Machine-learning estimates, not calculations

When Pm-3m HoTl(110) on P-4m2 AlInAs2(100) [zincblende (110)] is calculated with ML-r2SCAN+rVV10 (remark: this method failed a lab check: work of separation), the W$_{sep}$ is 1.55 J m⁻².

When tetragonal CoSn$_{2}$ (101) on cubic VH$_{2}$ (111) is calculated with ML-r2SCAN+rVV10, the W$_{sep}$ is 1.41 J m⁻².

When Sc-ended aluminium diboride-structured ScB$_{2}$ (11−21) with a Na (110) overlayer is calculated with ML-r2SCAN+rVV10 (remark: this method has passed no lab check, and failed one on pairs that react), the W$_{sep}$ is 0.78 J m⁻².

When monoclinic Ni$_{3}$Sn$_{4}$ (100) on AlB2-type YSi$_{2}$ (10-10) is calculated with ML-r2SCAN+rVV10, the W$_{sep}$ is 2.65 J m⁻².

We ran ML-r2SCAN+rVV10 on body-centered tetragonal In (101) on hexagonal NaO (10-10) (remark: this method failed a lab check: work of separation) and found that its W$_{sep}$ is 0.84 J m⁻².

We ran ML-r2SCAN+rVV10 on cubic Fe (110) on δ-Ni$_{2}$Si (100) and found that its W$_{sep}$ is 4.31 J m⁻².

When fcc Rh (100) on hexagonal Na$_{3}$Sb (0001) is calculated with ML-r2SCAN+rVV10 (remark: this method failed a lab check: work of separation), the W$_{sep}$ is 1.66 J m⁻².

When Im-3m K(100) on Fd-3m YRh2(100) is calculated with ML-r2SCAN+rVV10, the W$_{sep}$ is 1.3 J m⁻².

When Pbcn Mo2C(010) on Fm-3m Fe3Al(111) is calculated with ML-r2SCAN+rVV10, the W$_{sep}$ is 5.04 J m⁻².

We ran ML-r2SCAN+rVV10 on Pm-3m RuAl(111) on P-6m2 MoC(11-20) and found that its W$_{sep}$ is 4.59 J m⁻².

We ran ML-r2SCAN+rVV10 on R-3m Bi(0001) on Fm-3m HfC(100) and found that its W$_{sep}$ is 0.7 J m⁻².

When cubic TiN (100) on bcc Na (110) is calculated with ML-r2SCAN+rVV10, the W$_{sep}$ is 0.49 J m⁻².

When orthorhombic CoB (001) on tetragonal TaAs (101) is calculated with ML-r2SCAN+rVV10, the W$_{sep}$ is 3.51 J m⁻².

We ran ML-r2SCAN+rVV10 on trigonal Ti$_{6}$O (10-10) on orthorhombic TiSi (210) and found that its W$_{sep}$ is 3.62 J m⁻².

When YB-ended aluminium diboride-structured YB$_{2}$ (11−21) with a TiN (001) overlayer is calculated with ML-r2SCAN+rVV10 (remark: this method has passed no lab check, and failed one on pairs that react), the W$_{sep}$ is 1.67 J m⁻².

When rock-salt HoAs (100) on rock-salt HoS (100) is calculated with ML-r2SCAN+rVV10, the W$_{sep}$ is 0.97 J m⁻².

We ran ML-r2SCAN+rVV10 on rock-salt LiF (100) on tetragonal ZnGa$_{2}$Se$_{4}$ (100) and found that its W$_{sep}$ is 0.12 J m⁻².

We ran ML-r2SCAN+rVV10 on orthorhombic Pd$_{3}$S (001) on orthorhombic Mo$_{2}$C (010) and found that its W$_{sep}$ is 3.52 J m⁻².

When bcc W (100) on γ-AgI (110) is calculated with ML-r2SCAN+rVV10 (remark: this method failed a lab check: work of separation), the W$_{sep}$ is 1.83 J m⁻².

When cubic LaRh$_{2}$ (110) on C49 ZrSi$_{2}$ (010) is calculated with ML-r2SCAN+rVV10, the W$_{sep}$ is 4.35 J m⁻².

We ran ML-r2SCAN+rVV10 on P21/m ZrTe3(001) on Ia-3 Sc2O3(110) (remark: this method failed a lab check: work of separation) and found that its W$_{sep}$ is 0.46 J m⁻².

We ran ML-r2SCAN+rVV10 on cubic SrMg (110) on fcc Cu (100) and found that its W$_{sep}$ is 2.04 J m⁻².

When Fm-3m ThP(100) on R32 Ni3S2(01-12) is calculated with ML-r2SCAN+rVV10, the W$_{sep}$ is 2.78 J m⁻².

When orthorhombic Mo$_{2}$C (010) on monoclinic Ni$_{3}$Sn$_{4}$ (100) is calculated with ML-r2SCAN+rVV10, the W$_{sep}$ is 3.66 J m⁻².